Neural-network predictions (not simulated directly)

compound & symmetry & case & functional & remark & result \\
\hline
LaTh$_{2}$As$_{3}$ & C2/m & (311) surface & ML-r²SCAN+rVV10 & - & surface energy per unit area 1.06 J/m2 \\
SrHf0.25Ti0.75O3/KSbO3 on BaSn0.5Ge0.5O3(001) & - & - & an ML model of a dielectric-dependent hybrid with spin–orbit coupling & this method failed a lab check & CBO (KSbO$_{3}$ relative to SrHf$_{0.25}$Ti$_{0.75}$O$_{3}$) -2.61 eV \\
Mn$_{3}$In$_{2}$Sb$_{3}$O$_{14}$ & C2/m & - & ML-r²SCAN+U & - & formation energy -1.87 eV per atom \\
Mn$_{6}$CN$_{2}$ & P$\bar{3}$1m & (10$\bar{1}$0) surface & ML-r2SCAN & - & work function 3.72 eV \\
amorphous 72.7HfO$_{2}$-13.6Ta$_{2}$O$_{5}$-13.6SiO$_{2}$ (mol%) & - & - & ML-r2SCAN & a learned potential made the glass & static relative permittivity ε$_{r}$ 16.3 \\
junction between In$_{0.4375}$Al$_{0.5625}$As$_{0.75}$P$_{0.25}$ and Cd$_{0.0625}$Mg$_{0.9375}$S (substrate: GaAs(110)) & - & - & ML-HSE06 with spin–orbit coupling & this method failed a lab check & CBO (Cd$_{0.0625}$Mg$_{0.9375}$S relative to In$_{0.4375}$Al$_{0.5625}$As$_{0.75}$P$_{0.25}$) 0.23 eV \\
gold(II) fluoride & Cmce & - & ML-r²SCAN+rVV10 & - & hole effective mass m$_{h}$* 2.25 m0 \\
Fe3CoC & Pm-3m & C migration by the vacancy mechanism, path: the easiest & ML-r²SCAN on a learned potential's paths & - & migration energy 2.54 eV \\
orthorhombic GeSe(001) covered by CsCl-type NdZn(100) & - & - & ML-r²SCAN+rVV10 & this method failed a lab check & interfacial work of separation 2.43 J/m2 \\
Li4FeTaO6 & C2 & - & ML-r²SCAN+U & without LO-TO splitting & ω$_{max}$(Γ) 733 cm-1 \\
SrPtAs$_{2}$O$_{5}$ & Pmmn & - & ML-r2SCAN & - & ε$_{∞}$ 4.04 \\
La$_{4}$Sc$_{12}$Ta$_{2}$In$_{5}$W$_{2}$ & P4/mmm & - & ML-r2SCAN & - & plasma frequency 2.16 eV \\
SnSb2 & P21/c & Se on Sb's site & ML-r²SCAN+rVV10 with HSE06 band edges & further charges may be stable & (1+/0) charge transition level above the VBM 0.46 eV \\
Co(0001) on ScPO4(100) (zircon structure) & - & - & ML-r²SCAN+rVV10 with HSE06 band edges & - & φ$_{Bn}$ 2.21 eV \\
Cr$_{6}$SSe$_{2}$ & P2$_{1}$/c & - & ML-r2SCAN & - & bulk resistivity at room temperature 188 μΩ cm \\
ReZn & Pmma & (100) surface & ML-r2SCAN & - & work function 4.75 eV \\
Sr$_{3}$GeS$_{5}$ & Pnma & (011) surface, from the bulk band edges & ML-r²SCAN+rVV10 & - & IP 4.76 eV \\
V5S8 & C2/m & S migration by the vacancy mechanism, charge: -2, path: the easiest & ML-r²SCAN on a learned potential's paths & - & migration energy 1.35 eV \\
LaZn$_{4}$In$_{2}$Al & R$\bar{3}$m & - & ML-r2SCAN & - & plasma frequency 4.89 eV \\
Rb$_{2}$PbS$_{3}$ & C2/m & (130) surface & an ML model of the study of adsorption in HSE06 (starting from r²SCAN+rVV10's structures) & - & HSE06 ΔE$_{ads}$(O) 2.18 eV \\
monolayer PtSe$_{2}$ on a TaC(100) electrode & - & - & ML-r²SCAN+rVV10 with HSE06 band edges & this method failed a lab check & φ$_{Bn}$ 0.58 eV \\
Y$_{3}$ZrSe$_{2}$ & Immm & - & ML-r2SCAN & - & plasma frequency 2.79 eV \\
amorphous 29.5Sc$_{2}$O$_{3}$-25.6In$_{2}$O$_{3}$-45WO$_{3}$ (mol%) & - & - & ML-r2SCAN & a learned potential made the glass & static relative permittivity ε$_{r}$ 16.6 \\
KCoRhSe3 & P21/m & - & ML-HSE06 & - & formation energy -0.74 eV per atom \\
C4H9Br2NO2Pb2 & P-1 & - & ML-r²SCAN+rVV10 & - & bulk modulus K 17.0 GPa \\
amorphous Zr34Bi30Sc19Hf17 oxide & - & - & ML-r²SCAN+rVV10 & a learned potential made the glass & modulus of elasticity 99 GPa \\
a-Al$_{2}$O$_{3}$/Bi$_{3}$Os interface, interfacial oxygen 2 nm⁻² & - & - & ML-r2SCAN & a learned potential made the glass; this method failed a lab check & effective work function 4.50 eV \\
a-HfO$_{2}$/Lu$_{3}$Zr interface & - & - & ML-r2SCAN & a learned potential made the glass & unrelaxed W$_{ad}$ 4.15 J/m2 \\
monolayer HfS$_{2}$ on a NbSe$_{2}$ electrode & - & - & ML-r²SCAN+rVV10 & - & work per unit area to rigidly separate the interface 0.26 J/m2 \\
a-ZrO$_{2}$/Rh$_{3}$Be interface & - & - & ML-r2SCAN & a learned potential made the glass & unrelaxed W$_{ad}$ 2.24 J/m2 \\
junction between CaSnO$_{3}$ and SrZr$_{0.5}$Sn$_{0.5}$O$_{3}$ (substrate: BaSn$_{0.25}$Ti$_{0.75}$O$_{3}$(001)) & - & - & an ML model of a dielectric-dependent hybrid with spin–orbit coupling & this method failed a lab check & VBO (CaSnO$_{3}$ relative to SrZr$_{0.5}$Sn$_{0.5}$O$_{3}$) -0.05 eV \\
amorphous Hf22Ga6Se65Te7 & - & - & ML-r2SCAN & a learned potential made the glass & static relative permittivity ε$_{r}$ 16.6 \\